V₂AlC(0001) (P6₃/mmc) deposited on OsAs₂(010) (Pnnm) was studied in ML-r2SCAN+rVV10 (remark: this method failed a lab check), where its work of separation equals 3.7 J/m². rhombohedral Ba₃La₂Bi₂S₄ in R3̄m, no. 166 was studied in ML-r2SCAN+rVV10, where its formation energy equals -2.0 eV/atom. glassy germanium-arsenic-sulfur (43 at.% Ge, 32 at.% As and 25 at.% S) was studied in ML-r2SCAN+D3 (remark: a learned potential made the glass), where its formation energy equals 0.0 eV/atom. Within ML-DFT-r2SCAN, the (102) surface of Ac2Pb2As2P3H in P21 is found to have an ionization potential of 4.0 eV.